Learned estimates of DFT results.

The (001) surface of Hf3TiS8 [P-1] (from the bulk band edges) was studied in ML-r2SCAN, where its E_vac − E_VBM equals 6.43 eV.

The (122) surface of CdH6O16S4 [P-1] (from the bulk band edges) was studied in ML-r2SCAN+rVV10, where its E_vac − E_VBM equals 8.65 eV.

Within ML-r2SCAN, the (101) surface of CuF4Zn [C2/c] (from the bulk band edges) is found to have an E_vac − E_VBM of 7.89 eV.

The (010) surface of Br4InNa [P2_12_12_1] (from the bulk band edges) was studied in ML-r2SCAN+rVV10, where its E_vac − E_VBM equals 7.59 eV.

Within ML-r2SCAN+U, the (10-1) surface of Ba8Cr7F40Pr [P1] (from the bulk band edges) (remark: 4f levels left out) is found to have an E_vac − E_VBM of 6.37 eV.

Within ML-HSE06, the (100) surface of BaCaV2O7 [P21] (from the bulk band edges) is found to have an E_vac − E_VBM of 7.96 eV.

Within ML-r2SCAN+U, the (01-1) surface of CoF12P2 [P-1] (from the bulk band edges) is found to have an E_vac − E_VBM of 9.53 eV.

The (100) surface of NaBeAs [P41] (from the bulk band edges) was studied in ML-r2SCAN, where its E_vac − E_VBM equals 3.26 eV.